# Properties predicted by machine learning for real and hypothetical materials (not simulated directly)

Mg-Pt-Mo compound MgPt2Mo9 (No. 141) by ML-r²SCAN -> ΘD 407 K